Li2GeTe3 (Cc), (010) surface, from the bulk band edges
functional: ML-HSE06
ionization potential: 5.6 eV